Machine-learning estimates, not calculations

surrogate HSE06 predicts that the 1NN complex of the P-on-O substitution with the N_i defect in monoclinic HfO2 has a binding energy (positive if they attract) (between neutral defects) of 2.24 eV.

ML-HSE06 predicts that P on Si's site next to interstitial Li in silicon has a binding energy (positive if they attract) (between neutral defects) of -0.01 eV.

ML-estimated HSE06 gives the first-neighbour pair formed by the Cu_i defect and Ag on the Al sublattice in α-Al2O3 in R-3c a complex binding energy, Ag_Al(-2) + Cu_i(+2) → Ag_Al–Cu_i(0) of 2.25 eV.

ML-estimated HSE06 gives In on the Ga sublattice in the first coordination shell of a single Cr interstitial in wurtzite GaN in P63mc a neutral binding energy of 0.13 eV.